Estimates, from a fitted model

ML-estimated melting point [K]:
LiIn(NH2)4: 680
Zn2O: 1158
copper silver iodide Cu0.1Ag0.9I: 715
cesium nickel fluoride Cs9Ni3F22: 784
SbF5: 374
NaGdCdSe3: 1344
potassium europium bromide K3EuBr6: 905
AgSCl5: 394
intermetallic Be13Au (#226): 1699
titanium lead sulfide TiPbS3: 1237
BiS: 959
Si4Au5: 899
Ag10Ba2Ge3S16Zn3: 1197
FeBiZn: 921
Ca2Si7O16: 1672
K3SbTe4 (#217): 825